Estimates for ideal, clean interfaces

[ML-r2SCAN+rVV10] Cu (111) [Fm-3m] on BiSe2 (100) [C2/m] (remark: this method failed a lab check: work of separation): ideal work of separation (W_sep) = 1.67 J m⁻²
[ML-r2SCAN+rVV10] Sc3InN (100) [Pm-3m] on Nb2AlC (10-10) [P6_3/mmc]: ideal work of separation (W_sep) = 2.21 J m⁻²
[ML-r2SCAN+rVV10] Ce (111) bonded to TiO2-terminated cubic perovskite-structured BaTiO3 (001) (remark: this method failed a lab check: a work of adhesion's change between two substrates): separation work = 2.92 J m⁻²
[ML-r2SCAN+rVV10] RbTbSe2 (10-14) [R-3m] on RbHoSe2 (10-14) [R-3m]: ideal work of separation (W_sep) = 0.86 J m⁻²
[ML-r2SCAN+rVV10] ZrMo2 (111) [Fd-3m] on NdSb (100) [Fm-3m]: ideal work of separation (W_sep) = 2.57 J m⁻²
[ML-r2SCAN+rVV10] Ag2BaSnSe4 (010) [I222] on BaBr2 (001) [Pnma]: ideal work of separation (W_sep) = 0.38 J m⁻²
[ML-r2SCAN+rVV10] Y2BiO2 (001) [I4/mmm] on TaSb2 (10-1) [C2/m]: ideal work of separation (W_sep) = 2.55 J m⁻²
[ML-r2SCAN+rVV10] YPt3 (110) [Pm-3m] on GaAs (100) [F-43m] (remark: this method failed a lab check: work of separation): ideal work of separation (W_sep) = 3.01 J m⁻²
[ML-r2SCAN+rVV10] Cmcm CaAg(010) on C2/m NbSb2(20-1): ideal work of separation (W_sep) = 1.61 J m⁻²
[ML-r2SCAN+rVV10] HfB12 (111) [Fm-3m] on MnPS3 (001) [C2/m] (remark: this method failed a lab check: work of separation): ideal work of separation (W_sep) = 1.17 J m⁻²
[ML-r2SCAN+rVV10] Ti2InN (0001) [P6_3/mmc] on Bi2O2Te (103) [I4/mmm] (remark: this method failed a lab check: work of separation): ideal work of separation (W_sep) = 3.76 J m⁻²
[ML-r2SCAN+rVV10] Sc (0001) bonded to Si3N4 (10−10) (β-silicon nitride type) (remark: this method failed its lab check): separation work = 3.1 J m⁻²
[ML-r2SCAN+rVV10] Cu3Al (100) [Pmmn] on CrB (111) [Cmcm]: ideal work of separation (W_sep) = 3.25 J m⁻²
[ML-r2SCAN+rVV10] CdF2 (110) [Fm-3m] on TiS3 (10-1) [P2_1/m]: ideal work of separation (W_sep) = 0.73 J m⁻²
[ML-r2SCAN+rVV10] TiAl (001) [P4/mmm] on RbSmO2 (10-11) [R-3m] (remark: this method failed a lab check: work of separation): ideal work of separation (W_sep) = 0.86 J m⁻²
[ML-r2SCAN+rVV10] La (001) bonded to scheelite-structured CaMoO4 (001) (remark: this method failed a lab check: a work of adhesion's change between two substrates): separation work = 1.59 J m⁻²